Estimates for ideal, clean interfaces

ZrTe3(001) on top of Ge(100) by ML-r2SCAN+rVV10 (remark: this method failed a lab check: work of separation) => work of separation 0.7 J/m²
Ta2GaC(0001) on top of SrCN2(11-20) by ML-r2SCAN+rVV10 (remark: this method failed a lab check: work of separation) => work of separation 1.2 J/m²
Pt2Ge3(100) on top of NiSi(011) by ML-r2SCAN+rVV10 => work of separation 2.6 J/m²
Pnnm In4Se3(010) on P-4m2 InGaAs2(100) [zincblende (110)] by ML-r2SCAN+rVV10 => work of separation 0.5 J/m²
ErSb(100) on top of HoRh(110) by ML-r2SCAN+rVV10 => work of separation 1.8 J/m²
V5Si3(110) on top of Nb3Sn(110) by ML-r2SCAN+rVV10 => work of separation 5 J/m²
interface between RuAl(110) and YAlO3(001) by ML-r2SCAN+rVV10 (remark: this method failed a lab check: a work of adhesion's change between two substrates) => work of separation 1.7 J/m²
W2B(001) on top of InGaP2(001) [zincblende (100)] by ML-r2SCAN+rVV10 (remark: this method failed a lab check: work of separation) => work of separation 3.7 J/m²
CuBr(110) on top of hexagonal CdS(11-20) by ML-r2SCAN+rVV10 => work of separation 0.3 J/m²
interface between Ir(111) and SnO2-terminated BaSnO3(001) by ML-r2SCAN+rVV10 (remark: this method failed a lab check: a work of adhesion's change between two substrates) => work of separation 2.1 J/m²
TiB2(10-11) on top of AlB2-type YSi2(10-10) by ML-r2SCAN+rVV10 => work of separation 2.4 J/m²
Zr3Te(110) on top of VNi3(101) by ML-r2SCAN+rVV10 => work of separation 4.9 J/m²
MnTe(0001) on top of CaAgAs(10-10) by ML-r2SCAN+rVV10 => work of separation 1.2 J/m²
R-3m PtCoO2(0001) on P4/nmm SmSF(001) by ML-r2SCAN+rVV10 (remark: this method failed a lab check: work of separation) => work of separation 2.7 J/m²
Bi2Ir2O7(110) on top of Y3TaO7(100) by ML-r2SCAN+rVV10 (remark: this method failed a lab check: work of separation) => work of separation 2.4 J/m²
P63/mmc V2AlC(0001) on Pm-3m LaZn(111) by ML-r2SCAN+rVV10 => work of separation 3 J/m²
W(110) on HfSiO4(101) (zircon structure) by ML-r2SCAN+rVV10 (remark: this method failed a lab check: a work of adhesion's change between two substrates) => work of separation 1.7 J/m²
Ru(0001) on VB(101) (CrB structure) by ML-r2SCAN+rVV10 (remark: this method has passed no lab check, and failed one on pairs that react) => work of separation 4.8 J/m²
Zn(0001) on top of ThIr5(0001) by ML-r2SCAN+rVV10 => work of separation 3.9 J/m²
P63/mmc AuSn(0001) on I4/mmm TiAl3(112) by ML-r2SCAN+rVV10 => work of separation 2.5 J/m²
CuGaSe2(110) on top of CaTiO3(100) by ML-r2SCAN+rVV10 => work of separation 1 J/m²
Zr3AlN(001) on top of cubic CdS(110) by ML-r2SCAN+rVV10 (remark: this method failed a lab check: work of separation) => work of separation 2 J/m²
R-3m GaGeTe(0001) on I41/amd YPO4(100) by ML-r2SCAN+rVV10 => work of separation 0.3 J/m²
Fm-3m SrCl2(110) on Pm-3m SrZrO3(110) by ML-r2SCAN+rVV10 => work of separation 0.8 J/m²